| formula | symmetry | method | incompressibility [GPa] |
|---|---|---|---|
| Pd₆PH₃ | Pmma, no. 51 | ML-r²SCAN | 170 |
| NiInSnGe | P21/m | ML-r²SCAN | 76 |
| Mn₃V₆Zn₄Fe₃Co₄ | I4̄, no. 82 | ML-r²SCAN | 137 |
| Mg₂V₉Ru₄O₂₁ | Imm2, no. 44 | ML-r2SCAN+U | 193 |
| Ti₃WC₄ | P4/nmm, no. 129 | ML-GGA-PBEsol | 304 |
| SrScZn2Ag6 | P312 | ML-r²SCAN | 69 |
| BiZnAgF₆ | P312, no. 149 | ML-r²SCAN | 58 |
| Nb₈GeC₂N₇O₃ | Pm3̄m, no. 221 | ML-r²SCAN | 270 |
| Ni₂Pd₃Ga₃ | I4/m, no. 87 | ML-r²SCAN | 172 |
| K2LiTbF6 | Fm-3m | ML-r²SCAN | 46 |
| La₉Sc₂Cd₂Sb₆O₄ | P4/mbm, no. 127 | ML-r2SCAN+rVV10 | 73 |
| Ba₂Cu₄Ag₂Te₅ | P1̄, no. 2 | ML-r2SCAN+rVV10 | 49 |